Calculated results with some random noise added

rhombohedral perovskite LAO, (V$_\text{La}$ + H$_\text{i}$) complex by approximate DFT-HSE06 (remark: the host may rearrange around v_La–H_i(0)) => transition level ε(0/2-) measured from the VBM 1.11 eV
tetragonal germania, (Sb$_\text{Ge}$ + H$_\text{i}$) complex by approximate DFT-HSE06 (remark: at or just beyond a band edge in HSE06) => transition level ε(2+/0) measured from the VBM 4.05 eV
monoclinic zirconium dioxide [P2$_{1}$/c], (F$_\text{i}$ + H$_\text{i}$) complex by approximate DFT-HSE06 (remark: F_i–H_i can rearrange into a lower defect) => transition level ε(0/2-) measured from the VBM 4.53 eV
zinc-blende ZnS, (Ag$_\text{Zn}$ + Na$_\text{Zn}$) complex by approximate DFT-HSE06 => transition level ε(-/2-) measured from the VBM 0.64 eV
hexagonal La2O3 [P-3m1], N on O's site next to Si on La's site by approximate DFT-HSE06 => transition level ε(3+/2+) measured from the VBM 2.12 eV
α-aluminum oxide [R$\bar{3}$c], (Mg$_\text{Al}$ + Y$_\text{Al}$) complex by approximate DFT-HSE06 => transition level ε(2+/+) measured from the VBM -0.01 eV
wurtzite GaN [P63mc], Si on Ga's site next to interstitial F by approximate DFT-HSE06 (remark: Si_Ga–F_i(+2) can rearrange into a lower defect) => transition level ε(2+/0) measured from the VBM 0.32 eV
gallium antimonide, V$_\text{Ga}$ by approximate DFT-HSE06 => transition level ε(-/2-) measured from the VBM 0.48 eV